Surrogate-model predictions

## alpha-quartz SiO₂, vacancy–Sn defect pair (VSi–SnSi)
ML-predicted HSE06 results
pairing energy (positive = bound) for (Sn_Si–v_Si)²⁻ from Sn_Si⁰ + v_Si²⁻: 1.91 eV

## 4H-SiC, Bi–Be defect pair (BiC–BeSi)
ML-HSE06 results
pairing energy (positive = bound) for neutral pair from neutral constituents: 5.23 eV

## α-Al₂O₃, Ta–As defect pair (TaAl–AsO)
estimated HSE06 results
remark: shallow levels aren't counted
transition level ε(2−/3−) measured from the VBM: 7.82 eV

## monoclinic HfO₂ (P2₁/c), Ni–Li defect pair (Niᵢ–Liᵢ)
surrogate HSE06 results
pairing energy (positive = bound) for (Liᵢ–Niᵢ)⁴⁺ from Liᵢ¹⁺ + Niᵢ³⁺: -0.56 eV

## Ge, Zn–In defect pair (ZnGe–InGe)
ML-estimated HSE06 results
pairing energy (positive = bound) for neutral pair from neutral constituents: 0.06 eV

## β-Ga₂O₃, migration of the Ta_Ga–v_Ga pair, 1- charge state
ML-predicted r²SCAN results
migration barrier: 2.71 eV

## cubic Y₂O₃, Cl–Al defect pair (Clᵢ–Al_Y)
ML-estimated HSE06 results
pairing energy (positive = bound) for Fermi level in the middle of the gap: 0.7 eV

## C (Fd-3m), P on C's site next to Te on C's site
ML-predicted HSE06 results
remark: shallow levels aren't counted
transition level ε(3+/2+) measured down from the CBM: 3.77 eV

## zinc-blende AlAs (F-43m), Mg on Al's site next to interstitial Co
ML-predicted HSE06 results
pairing energy (positive = bound) for neutral pair from neutral constituents: 2.55 eV

## Si, Ni–Cl defect pair (Niᵢ–Clᵢ)
ML-HSE06 results
pairing energy (positive = bound) for (Clᵢ–Niᵢ)¹⁺ from Clᵢ¹⁺ + Niᵢ⁰: 0.27 eV

## monoclinic ZrO2 (P21/c), P on O's site next to Ta on Zr's site
surrogate HSE06 results
pairing energy (positive = bound) for (P_O–Ta_Zr)¹⁻ from P_O¹⁻ + Ta_Zr⁰: 0.38 eV

## rutile GeO₂, vacancy–Zr defect pair (VGe–ZrGe)
surrogate HSE06 results
remark: shallow levels aren't counted
transition level ε(2−/3−) measured from the VBM: 1.84 eV

## hexagonal La₂O₃, Zr–Zn defect pair (ZrLa–ZnLa)
estimated HSE06 results
pairing energy (positive = bound) for (Zn_La–Zr_La)³⁻ from Zn_La³⁻ + Zr_La⁰: 0.47 eV

## beta-Si3N4 (P63/m), interstitial C next to interstitial O
surrogate HSE06 results
pairing energy (positive = bound) for (Cᵢ–Oᵢ)¹⁻ from Cᵢ⁰ + Oᵢ¹⁻: 2.68 eV

## anatase TiO₂, migration of the F interstitial, 1+ charge state
surrogate HSE06 results
migration barrier: 2.04 eV